a film of ErSi on CdZnTe2 (110) was studied in ML-DFT-r2SCAN, where its γ_int equals 0.0 J m⁻². Within ML-DFT-HSE06, CuMnGaSe2S (C222, orthorhombic) is found to have an estimated band gap of 2.1 eV. CuPd(110) on YAlO3(001) (orthorhombic perovskite structure) was studied in ML-r2SCAN+rVV10 (remark: this method failed a lab check), where its interface separation energy equals 1.5 J m⁻². MoSbO4 (Pna21, orthorhombic) was studied in ML-DFT-PBEsol, where its electron-phonon resistivity at 300 K equals 57 μΩ cm. A (0 1 0) slab of K2Tc3S6 (C2/c, monoclinic) (from the bulk band edges) was studied in ML-DFT-r2SCAN, where its VBM depth below vacuum equals 3.6 eV. Y5NiAg5S5 (I4/m, tetragonal) was studied in ML-DFT-r2SCAN, where its compression modulus equals 83 GPa. the a-ZrO2/Tl3Cu interface was studied in ML-DFT-r2SCAN (remark: a learned potential made the glass; this method failed a lab check), where its EWF equals 3.9 eV. Sr2NiCu3Ga4 (Cm, monoclinic) was studied in ML-DFT-r2SCAN, where its compression modulus equals 68 GPa. C14H18Cl2N2Pd (P-1) was studied in ML-r2SCAN+rVV10, where its enthalpy of formation equals -0.1 eV atom⁻¹. The (0001) surface of LiCaCuS2 (P3m1) was studied in ML-r2SCAN+rVV10, where its surface formation energy equals 0.6 J m⁻². A dilute Cu solute in Cr (Im-3m) was studied in ML-DFT-r2SCAN, where its heat of solution with respect to the pure elemental solute equals 0.9 eV. Tl3Sb2OF13 (C2) was studied in ML-DFT-HSE06, where its ε_∞ equals 2.6. a film of TaPt2 on GaSb (001) was studied in ML-r2SCAN with HSE06 band edges (remark: this method failed a lab check), where its Φ_Bn equals 0.4 eV. Within ML-r2SCAN+rVV10 with HSE06 band edges, a germanium-for-selenium substitution in K2ZnZrSe4 (Fddd, orthorhombic) (in the growth that favours it most) (remark: further charges may be stable) is found to have a formation energy for E_F in the middle of the band gap of 2.6 eV. CaV(BO3)2 (P21) was studied in ML-r2SCAN+U (remark: without LO-TO splitting), where its maximum zone-center phonon frequency (no LO-TO splitting) equals 1356 cm⁻¹. YCu5 (F-43m, cubic) was studied in ML-DFT-r2SCAN, where its compression modulus equals 122 GPa. HfMgZnCo26CuIr4 (I4/mmm, tetragonal) was studied in ML-DFT-r2SCAN, where its compression modulus equals 199 GPa. ordered Zr0.5Ti0.5N (P4/mmm, tetragonal) was studied in ML-PBEsol+SOC, where its electron-phonon resistivity at 300 K equals 19 μΩ cm. Ba8Rh3Ag2 (P-31m, trigonal) was studied in ML-DFT-r2SCAN, where its plasma energy equals 2.0 eV. The (130) surface of Al2Se3 (Cmc21) was studied in ML-r2SCAN+rVV10, where its VBM depth below vacuum equals 6.3 eV. A (0 1 0) slab of Cu2Be2GeO5 (P-1, triclinic) was studied in an ML model of the study of adsorption in HSE06+D4 (starting from r2SCAN's structures), where its H adsorption energy (HSE06+D4) equals 0.9 eV. Y2MnNi3 (P-3m1, trigonal) was studied in ML-DFT-r2SCAN, where its shear modulus G equals 37 GPa. Within ML-r2SCAN+rVV10, Y2BiSe3I3O21 (I-42m, tetragonal) is found to have a shear modulus G of 31 GPa. Within ML-r2SCAN+rVV10, a film of trigonal BaMg2Sb2 (0001) on cubic Ar (100) (remark: this method failed a lab check) is found to have a work of separation per unit area of 0.1 J m⁻². amorphous Ni–Fe–Zr alloy (63 at.% Ni, 22 at.% Fe and 15 at.% Zr) was studied in ML-DFT-r2SCAN (remark: a learned potential made the glass), where its volumetric mass density equals 8.3 g cm⁻³. A neutral oxygen monovacancy in Ba8GeSi7O24 (I4mm, tetragonal) (O-rich) was studied in ML-DFT-r2SCAN, where its E_f equals 3.8 eV. cubic GdSb (100) on hexagonal GaN (10-10) was studied in ML-r2SCAN+rVV10 with HSE06 band edges (remark: this method failed a lab check; 4f levels left out), where its Φ_Bn equals 1.0 eV. Within ML-DFT-PBEsol, Sr2Pd2Au (Immm) is found to have an enthalpy of formation of -0.6 eV atom⁻¹. Within ML-DFT-HSE06, Cs4Na6Ca5Br20 (P4/mmm, tetragonal) is found to have an estimated band gap of 5.4 eV. Within ML-DFT-r2SCAN, Mg14MnSn (Amm2, orthorhombic) is found to have a plasma energy of 4.7 eV. Within ML-DFT-r2SCAN, a (0 1 0) slab of La2CoSb3 (P-1, triclinic) is found to have a work function Φ of 3.7 eV. Within ML-DFT-r2SCAN, Y3Ir9Ga3Si2 (P-62m, hexagonal) is found to have a plasma energy of 3.1 eV.